Rough figures, taken from calculations and perturbed at random

Calculations on a vacancy on the carbon site beside a magnesium atom occupying a silicon site in 4H-SiC with approximate HSE06 yield a E_B (neutral) of 5.07 eV.

Calculations on P at a site normally held by Ge with a single F interstitial as its nearest neighbour in diamond-cubic Ge with approximate HSE06 yield a fixed-charge binding energy for P_Ge(+1) + F_i(-1) → P_Ge–F_i(0) of 0.68 eV.

With approximate HSE06, we obtain for a vacancy on the Si site beside substitutional O on the N sublattice in β-Si3N4 (remark: the host may rearrange around O_N–v_Si(-1); O_N–v_Si can rearrange into a lower defect) a -1/-3 thermodynamic level (from VBM) of 2.64 eV.

Calculations on a nearest-neighbor pair of substitutional germanium on the aluminum sublattice and a Ga_Al substitution in alpha-Al2O3 (R-3c) with approximate HSE06 yield a E_C − ε(+1/-1) of 2.39 eV.

Calculations on Al at a site normally held by Zr next to Sc on the Hf sublattice in HfZrO4 (Pc) (an ordered alloy) with approximate HSE06 (remark: Al_Zr–Sc_Hf can rearrange into a lower defect) yield a binding energy (positive if they attract) (Fermi level at the conduction band's bottom) of 0.19 eV.

With approximate HSE06, we obtain for Al on Zr's site next to Cl on O's site in monoclinic ZrO2 (P21/c) a 0/-1 thermodynamic level (from VBM) of 4.83 eV.

With approximate r2SCAN, we obtain for N on the O site paired with a O vacancy carrying total charge -1 in Y3Al5O12 (Ia-3d) (garnet) (remark: At the highest saddle the closed shell isn't the lowest electronic state) a migration barrier (along [1 -1 -1]) of 3.6 eV.

With approximate HSE06, we obtain for the V_O-H_i complex in anatase (TiO2) (remark: the atom fills the vacancy) a depth of the +3/+1 level below the CBM of 0.46 eV.

Calculations on Sc substituting for Hf in monoclinic HfO2 with approximate HSE06 (remark: the host may rearrange around Sc_Hf(+1)) yield a position of the +1/0 level above the VBM of 0.41 eV.

Calculations on the O vacancy and a single Si atom replacing Hf side by side in hafnon, HfSiO4 with approximate HSE06 yield a stabilization energy of the pair in Si_Hf(0) + v_O(0) → Si_Hf–v_O(0) of 0.53 eV.

With approximate HSE06, we obtain for Zn occupying one Si site with an interstitial F atom as its nearest neighbour in silicon a binding energy (positive if they attract) (Zn_Si(-1) + F_i(+1) → Zn_Si–F_i(0)) of 1.04 eV.

With approximate HSE06, we obtain for the Ca_La-Sr_La pair in rhombohedral LaAlO3 a 0/-1 level below the conduction band minimum of 4.87 eV.

Calculations on Cu at a site normally held by Zn as a nearest neighbour of substitutional Sn on the Zn site in wurtzite ZnO (P63mc) with approximate HSE06 yield a neutral-state association energy of 1.23 eV.

With approximate HSE06, we obtain for the H_i defect with Hf substituting for La as its nearest neighbour in A-La2O3 a binding energy (positive if they attract) (Fermi level at the host's own trapped hole's level) of 0.63 eV.

Calculations on Al substituting for Si as a nearest neighbour of As at a site normally held by Si in alpha-quartz SiO2 (P3221) with approximate HSE06 yield a binding energy for Al_Si(0) + As_Si(+1) → Al_Si–As_Si(+1) of 0.18 eV.

With approximate HSE06, we obtain for Sc on the Al site paired with a Sc atom occupying an Al site in wurtzite AlN (P63mc) a transition level below conduction band (0/-1) of 0.32 eV.

With approximate HSE06, we obtain for diffusing K interstitials [+1] in Cu2O (cuprite) a hopping barrier for long-range diffusion (in all three dimensions) of 0.29 eV.

With approximate HSE06, we obtain for a N_i interstitial beside manganese in place of one gallium atom in wurtzite GaN a complex binding energy for total charge +1 of 1.15 eV.

With approximate HSE06, we obtain for Be on B's site next to Be on B's site in bulk hexagonal BN a binding energy for Be_B(-1) + Be_B(0) → Be_B–Be_B(-1) of 0.73 eV.

With approximate r2SCAN, we obtain for vacancy-mediated Cr diffusion in Ir (Fm-3m) (fcc, on Ir's site, paired with a vacancy of Ir) a hopping barrier for long-range diffusion (in all three dimensions) of 2.96 eV.

Calculations on Zn on the Ga sublattice in the first coordination shell of Zn on the Ga sublattice in zinc-blende GaSb (F-43m) with approximate HSE06 yield a binding energy for all-neutral constituents of -0.25 eV.

Calculations on vacancy-mediated Cr_Zr (V_Zr partner) in rock-salt ZrN with approximate r2SCAN (remark: The lowest form has the vacancy as far from the guest as the definition allows, so they may repel, and be kept together only by the definition) yield an activation energy for migration (in all three dimensions) of 3.96 eV.

With approximate r2SCAN, we obtain for C in interstitial configuration in charge state +2 in GaP (F-43m) (zinc-blende) a hopping barrier for long-range diffusion (in all three dimensions) of 1.33 eV.

With approximate HSE06, we obtain for P at a site normally held by S paired with an extra H atom between lattice sites at nearest-neighbour distance in 2H-MoS2 (P63/mmc) a binding energy (positive if they attract) (between neutral defects) of 2.21 eV.